Compound; Symmetry; Case; Theory; Work function [eV]
Ni2SeS3; P-3m1; (0001) surface; ML-r²SCAN+rVV10; 5.54